Estimates for ideal, clean interfaces

Calculations on P-3m1 SnS2(0001) on I-42d AgGaS2(110) with estimated r2SCAN+rVV10 yield a work of separation of 0.2 J/m².

Calculations on KI (100) [Fm$\bar{3}$m] with a P$_{2}$O$_{5}$ (100) [Pnma] overlayer with estimated r2SCAN+rVV10 yield a work of separation of 0.2 J/m².

Calculations on I-43d Cu15Si4(110) on I4/mcm Hf2Ge(211) with estimated r2SCAN+rVV10 yield a work of separation of 3.4 J/m².

With estimated r2SCAN+rVV10, we obtain for LiH (100) [Fm$\bar{3}$m] with a ZrSe$_{3}$ (001) [P2$_{1}$/m] overlayer a work of separation of 0.4 J/m².

Calculations on I4/mcm Ta5Ge3(110) on Pm-3m TbZn(100) with estimated r2SCAN+rVV10 yield a work of separation of 3.5 J/m².

Calculations on Mg (0001) [P6$_{3}$/mmc] with a WSi$_{2}$ (110) [I4/mmm] overlayer with estimated r2SCAN+rVV10 yield a work of separation of 2.3 J/m².

With estimated r2SCAN+rVV10, we obtain for FePd (101) [P4/mmm] with a PdSi (011) [Pnma] overlayer a work of separation of 3 J/m².

Calculations on HoTl (110) [Pm$\bar{3}$m] with a Ni$_{5}$Ge$_{3}$ (110) [C2] overlayer with estimated r2SCAN+rVV10 yield a work of separation of 2.8 J/m².

Calculations on Pt$_{5}$Se$_{4}$ (001) [P2$_{1}$/c] with a Co$_{2}$MnAl (100) [Fm$\bar{3}$m] overlayer with estimated r2SCAN+rVV10 yield a work of separation of 2.7 J/m².

With estimated r2SCAN+rVV10, we obtain for CaSnF$_{6}$ (01$\bar{1}$2) [R$\bar{3}$] with a CuAlS$_{2}$ (101) [I$\bar{4}$2d] overlayer a work of separation of 0.8 J/m².

With estimated r2SCAN+rVV10, we obtain for I-42d MgGeP2(001) on Fm-3m KH(100) a work of separation of 1.1 J/m².

With estimated r2SCAN+rVV10, we obtain for Ce (001) on a TiO$_{2}$ (101) (anatase type) substrate (remark: this method failed a lab check: a work of adhesion's change between two substrates) a work of separation of 2.4 J/m².

Calculations on Ba(110) on MoB2(01−12) (rhombohedral MoB2 structure) with estimated r2SCAN+rVV10 (remark: this method has passed no lab check, and failed one on pairs that react) yield a work of separation of 2.2 J/m².

Calculations on Ca$_{3}$VN$_{3}$ (100) [Cmcm] with a NbN (100) [Fm$\bar{3}$m] overlayer with estimated r2SCAN+rVV10 (remark: this method failed a lab check: work of separation) yield a work of separation of 1.2 J/m².

Calculations on P63/mmc Tb(0001) on Fm-3m ZrO2(111) with estimated r2SCAN+rVV10 (remark: this method failed a lab check: work of separation) yield a work of separation of 1.8 J/m².

With estimated r2SCAN+rVV10, we obtain for ZrN (100) [Fm$\bar{3}$m] with a Nb$_{3}$Te (100) [Pm$\bar{3}$n] overlayer a work of separation of 2.7 J/m².

Calculations on Ta$_{2}$O$_{5}$ (100) [C2/c] with a TaO$_{2}$ (100) [P4$_{2}$/mnm] overlayer with estimated r2SCAN+rVV10 (remark: this method failed a lab check: work of separation) yield a work of separation of 2.5 J/m².

With estimated r2SCAN+rVV10, we obtain for Nb$_{5}$Si$_{3}$ (110) [I4/mcm] with an YAg (110) [Pm$\bar{3}$m] overlayer a work of separation of 2.9 J/m².

With estimated r2SCAN+rVV10, we obtain for Re (0001) [P6$_{3}$/mmc] with a Mo$_{3}$Te$_{4}$ (01$\bar{1}$2) [R$\bar{3}$] overlayer a work of separation of 1.6 J/m².

With estimated r2SCAN+rVV10, we obtain for YPO$_{4}$ (100) [I4$_{1}$/amd] with a MoTe$_{2}$ (0001) [P6$_{3}$/mmc] overlayer a work of separation of 0.4 J/m².

With estimated r2SCAN+rVV10, we obtain for Im-3m W(110) on P63/mmc Pt2B(10-10) a work of separation of 4.6 J/m².

With estimated r2SCAN+rVV10, we obtain for BaPdS$_{2}$ (110) [Cmcm] with a ScPd$_{3}$ (110) [Pm$\bar{3}$m] overlayer (remark: this method failed a lab check: work of separation) a work of separation of 1.7 J/m².

Calculations on As$_{2}$Te$_{3}$ (100) [C2/m] with a CaS (100) [Fm$\bar{3}$m] overlayer with estimated r2SCAN+rVV10 yield a work of separation of 0.3 J/m².

Calculations on LiBr (110) [Fm$\bar{3}$m] with a Mo$_{3}$Al$_{2}$C (110) [P4$_{1}$32] overlayer with estimated r2SCAN+rVV10 (remark: this method failed a lab check: work of separation) yield a work of separation of 0.6 J/m².